## cubic cadmium chromium selenide (Fd-3m), calculated at 300 K
ML-r²SCAN results
lattice thermal conductivity at a grain size of 100 nm: 3.87 W/mK